Within ML-r2SCAN+U, B6Ba6O18PSc in No. 148 (T = 300 K) is found to have a volumetric heat capacity at constant volume of 2.07 MJ/(m³ K).